Estimated by a model fitted to DFT

estimated r²SCAN+rVV10 run on tetragonal VNi3(001) on a rhombohedral Al2O3(01-12) substrate (remark: this method failed a lab check: work of separation) finished: work of separation per unit area = 2.87 J/m²
estimated r²SCAN+rVV10 run on rhombohedral Y2C(10-14) on a hexagonal Sr(0001) substrate finished: work of separation per unit area = 1.09 J/m²
estimated r²SCAN+rVV10 run on cubic Au(100) on a cubic MgRh2O4(110) substrate (remark: this method failed a lab check: work of separation) finished: work of separation per unit area = 2.03 J/m²
estimated r²SCAN+rVV10 run on Nb(110) on W5Si3(101) (W5Si3 structure) (remark: this method has passed no lab check, and failed one on pairs that react) finished: interface separation energy = 4.44 J/m²
estimated r²SCAN+rVV10 run on hexagonal AlB2(0001) on a cubic CaS(100) substrate (remark: this method failed a lab check: work of separation) finished: work of separation per unit area = 0.58 J/m²
estimated r²SCAN+rVV10 run on cubic Rb2Se(110) on a tetragonal HgCdTe2(100) [zincblende (110)] substrate finished: work of separation per unit area = 0.5 J/m²
estimated r²SCAN+rVV10 run on hexagonal SrAs(10-10) on an orthorhombic Rh2S3(010) substrate finished: work of separation per unit area = 1.83 J/m²
estimated r²SCAN+rVV10 run on Ca(001)/PtSi(011) (MnP structure) (remark: this method has passed no lab check, and failed one on pairs that react) finished: interface separation energy = 2.46 J/m²
estimated r²SCAN+rVV10 run on rhombohedral Sr2NBr(10-14) on a hexagonal Si3N4(10-10) substrate finished: work of separation per unit area = 1.86 J/m²
estimated r²SCAN+rVV10 run on tetragonal Ta2Si(101) on an orthorhombic K2Se3(110) substrate (remark: this method failed a lab check: work of separation) finished: work of separation per unit area = 2.32 J/m²
estimated r²SCAN+rVV10 run on Cmcm ZrGe2(010) on R-3m SmSI(0001) (remark: this method failed a lab check: work of separation) finished: work of separation per unit area = 0.71 J/m²
estimated r²SCAN+rVV10 run on cubic GaSb(111)B on an orthorhombic ThSe2(001) substrate finished: work of separation per unit area = 0.97 J/m²